Estimates for ideal, clean interfaces

At the ML-estimated r2SCAN+rVV10 level, the Ni3C(01-12)/Na(111) interface shows a work of separation of 1.68 J/m².